According to ML-r2SCAN+rVV10, monolayer BiOBr on Sb(0001) has a W_ad (unrelaxed) of 0.24 J m-2.